Formula; Space group; System; Theory; Remark; Result
Cs5InSe4; P21/c; (110) surface; ML-r²SCAN+rVV10; -; γ_surf 0.25 J/m²
amorphous Sc50Si50 oxide; -; -; ML-HSE; a learned potential made the glass; estimated bandgap energy with band tails included 5.54 eV